Surrogate-model predictions

Formula & Theory & Remark & Interfacial work of separation [J/m²] \\
\hline
cubic MgS (100)/orthorhombic Y$_{3}$TaO$_{7}$ (010) interface & estimated r2SCAN+rVV10 & - & 0.8 \\
tetragonal Mo$_{5}$Ge$_{3}$ (100)/orthorhombic LaBO$_{3}$ (101) interface & estimated r2SCAN+rVV10 & this method failed a lab check: work of separation & 1.2 \\
face-centered cubic Pd (110)/cubic TiRu (110) interface & estimated r2SCAN+rVV10 & - & 4.8 \\
hexagonal Be (0001)/cubic CsPbF$_{3}$ (100) interface & estimated r2SCAN+rVV10 & this method failed a lab check: work of separation & 0.4 \\
tetragonal Cr$_{5}$B$_{3}$ (001)/orthorhombic Ir$_{2}$Si (001) interface & estimated r2SCAN+rVV10 & - & 5.3 \\
orthorhombic Ag$_{3}$Sn (001)/hexagonal Co (10-10) interface & estimated r2SCAN+rVV10 & - & 2.6 \\
P-3m1 CaI2(0001) on R-3m KHoS2(0001) & estimated r2SCAN+rVV10 & - & 0.1 \\
I4/m Hf5Te4(110) on Fm-3m Al(111) & estimated r2SCAN+rVV10 & - & 1.2 \\
P-3m1 HfTe2(0001) on Cmcm HfTe5(010) & estimated r2SCAN+rVV10 & - & 0.2 \\
NiGe (111)/Fe (110) interface & estimated r2SCAN+rVV10 & this method has passed no lab check, and failed one on pairs that react & 3.4 \\
cubic MgAg (111)/rhombohedral RbHoS$_{2}$ (0001) interface & estimated r2SCAN+rVV10 & this method failed a lab check: work of separation & 0.3 \\
AlB2-type ThNi$_{2}$ (0001)/trigonal Li$_{2}$CeP$_{2}$ (0001) interface & estimated r2SCAN+rVV10 & this method failed a lab check: work of separation & 2.2 \\
P6/mmm MgB2(10-10) on P63/mmc Nb2AlC(0001) & estimated r2SCAN+rVV10 & - & 5.5 \\
Al-terminated Ti$_{2}$AlC (0001)/Bi (0001) interface & estimated r2SCAN+rVV10 & this method has passed no lab check, and failed one on pairs that react & 0.8 \\
orthorhombic SrZrO$_{3}$ (001)/orthorhombic SrSnO$_{3}$ (001) interface & estimated r2SCAN+rVV10 & - & 3.3 \\
cubic V$_{3}$Si (100)/monoclinic Ag$_{2}$SiS$_{3}$ (001) interface & estimated r2SCAN+rVV10 & this method failed a lab check: work of separation & 2.4 \\